At the ML-HSE06 hybrid DFT level, monoclinic Ca$_{4}$MgGe$_{2}$N$_{6}$ (#13) shows a predicted electronic band gap of 3.57 eV.